According to ML-r2SCAN, titanium zirconium oxide (TiZr2O6) (Pnnm) has an optical permittivity ε_opt of 5.18. According to ML-r²SCAN and r²SCAN+rVV10, InSbSe (Cm) has an optical permittivity ε_opt of 9.8. At the ML-r2SCAN level, lithium hexatitanate (Cmcm) shows an optical permittivity ε_opt of 4.63. At the ML-HSE06 level, calcium yttrium silver oxide (CaY2Ag2O5) (C2/m) shows an optical permittivity ε_opt of 3.99. At the ML-r2SCAN level, copper hafnium fluoride (CuHfF6) (I4/mmm) shows an optical permittivity ε_opt of 2.34. According to ML-r²SCAN and r²SCAN+rVV10, Fr2SmS2Cl7 (P-1) has an optical permittivity ε_opt of 3.04. According to ML-r²SCAN+U and HSE06, BeCrCuO5 (Pbca) has an optical permittivity ε_opt of 4.00. At the ML-r²SCAN+U and HSE06 level, FeCrO3 (Pna21) shows an optical permittivity ε_opt of 5.59. According to ML-r2SCAN, RbCrCo3Ge7Se2S14 (C2/m) has an ε_∞ (r2SCAN) of 7.33. According to ML-HSE06, LiEr3Ti2O9 (P21/c) has an optical permittivity ε_opt of 4.28. According to ML-r²SCAN and r²SCAN+rVV10, tin bismuth telluride (Sn2Bi2Te5) (P-3m1) has an optical permittivity ε_opt of 31.3. According to ML-r2SCAN, NaAgSn2Br3Cl3 (R3) has an ε_∞ (r2SCAN) of 3.97. According to ML-HSE06, Na3AlP2 (Ibam) has an optical permittivity ε_opt of 5.75. At the ML-r²SCAN and r²SCAN+rVV10 level, actinium thorium magnesium arsenide (AcTh3Mg3As7) (Fdd2) shows an optical permittivity ε_opt of 12.3. At the ML-r2SCAN level, lanthanum bismuth telluride (LaBi3Te6) (P21/m) shows an ε_∞ (r2SCAN) of 15.6. At the ML-HSE06 level, cesium lithium actinium oxide (CsLiAc2O4) (Cmcm) shows an optical permittivity ε_opt of 3.51. According to ML-HSE06, Pt(NH2)2F2 (C2/m) has an optical permittivity ε_opt of 3.22. At the ML-r2SCAN level, yttrium arsenate (P3m1) shows an optical permittivity ε_opt of 3.18. According to ML-r²SCANh, cadmium zirconium tin oxide (Cd8ZrSn7O24) (R3) has an optical permittivity ε_opt of 4.25. According to ML-HSE06, on the structure from r²SCAN+U, H23C25NO7 (Pa-3) has an optical permittivity ε_opt of 2.59. According to ML-HSE06, Ca5Ti2N6 (C2/m) has an optical permittivity ε_opt of 5.30. According to ML-r2SCAN, Zn(HTeO4)2 (P21/c) has an optical permittivity ε_opt of 3.57. At the ML-HSE06 level, Ge2B2O7 (Pnma) shows an optical permittivity ε_opt of 2.77. At the ML-r2SCAN level, Rb2UWSb2O12 (P2) shows an optical permittivity ε_opt of 3.53. At the ML-r2SCAN level, silver chromium titanium sulfide (AgCrTiS4) (P2/m) shows an ε_∞ (r2SCAN) of 13.4. At the ML-r2SCAN level, SrTi(BO3)2 (R-3) shows an ε_∞ (r2SCAN) of 3.70. At the ML-r2SCAN level, barium lanthanum niobium oxide (Ba3LaNb3O12) (R3m) shows an ε_∞ (r2SCAN) of 4.82. At the ML-r2SCAN level, calcium gallium oxide (Ca5Ga6O14) (I-4m2) shows an ε_∞ (r2SCAN) of 3.18. At the ML-HSE06 level, sodium barium scandium fluoride (NaBaScF6) (P-31c) shows an optical permittivity ε_opt of 1.98. According to ML-r²SCAN+U and HSE06, magnesium aluminum oxide (MgAlO3) (P-1) has an optical permittivity ε_opt of 2.92. According to ML-r2SCAN, beryllium zinc tin arsenide (BeZnSn2As4) (I-4) has an ε_∞ (r2SCAN) of 12.4. According to ML-HSE06, ZnScGaTiO6 (P-1) has an optical permittivity ε_opt of 4.08.